* orthorhombic magnesium silicon arsenide [Pna2$_{1}$], Si and As on each other's sites, charge: 0: ML-r2SCAN swap energy ΔE$_{swap}$ for two nearby atoms 2.17 eV
* Ba(110)–B$_{2}$O$_{3}$(01$\bar{1}$1) interface: ML-r2SCAN+rVV10 with HSE06 band edges Schottky barrier height for electrons 1.71 eV
* rhombohedral SiNi$_{2}$Pd$_{2}$Pt$_{11}$ [R3], (10$\bar{1}$1) facet: ML-r2SCAN WF 5.17 eV
* orthorhombic TeMo$_{14}$WO$_{48}$ [Pmn2$_{1}$], Mo vacancy migration, ion charge: 2, path: the easiest: ML-r2SCAN+U on a learned potential's paths migration barrier 2.42 eV
* hexagonal InSi$_{2}$NiPt [P$\bar{6}$m2]: ML-r2SCAN modulus of rigidity 54 GPa
* cubic Mg$_{2}$Ag$_{3}$Zn [Fm$\bar{3}$m]: ML-r2SCAN, quasi-harmonic to first order r2SCAN-calculated average linear thermal expansivity at T = 300 K 20.9 ppm/K
* monoclinic CdInGaCl$_{8}$ [C2/m]: ML-r2SCAN+U+rVV10 electron effective mass m* 0.59 mₑ
* tetragonal BaRhAuP [P4/nmm], (111) facet: ML-r2SCAN specific surface energy 0.71 J/m²